Estimated by a model fitted to DFT

- Zn$_3$Mo$_2$O$_9$(101) (P2$_1$/m)/SrSiO$_3$(10-1) (C2/c) interface: ML-r²SCAN+rVV10 ideal work of separation 0.85 J m⁻²
- MnAl(001) (P4/mmm)/In(101) (I4/mmm) interface: ML-r²SCAN+rVV10 ideal work of separation 2.27 J m⁻²
- Pm-3m SrMg(100) on I4/mmm Mn3Ga(001): ML-r²SCAN+rVV10 ideal work of separation 2.09 J m⁻²
- In$_2$O$_3$(01−12) (corundum type) with a Rh(111) overlayer: ML-r²SCAN+rVV10 (remark: this method failed a lab check: a work of adhesion's change between two substrates) ideal work of separation 2.04 J m⁻²
- YCu$_5$(10-10) (P6/mmm)/TbAs(100) (Fm-3m) interface: ML-r²SCAN+rVV10 ideal work of separation 2.01 J m⁻²
- LaCuO$_3$(10-14) (R-3c)/SrMg$_2$Sb$_2$(10-11) (P-3m1) interface: ML-r²SCAN+rVV10 (remark: this method failed a lab check: work of separation) ideal work of separation 1.64 J m⁻²
- Pnnm FeSe2(010) on R-3m GaGeTe(0001): ML-r²SCAN+rVV10 ideal work of separation 0.31 J m⁻²
- TbAs(100) (Fm-3m)/RuAl(110) (Pm-3m) interface: ML-r²SCAN+rVV10 ideal work of separation 2.38 J m⁻²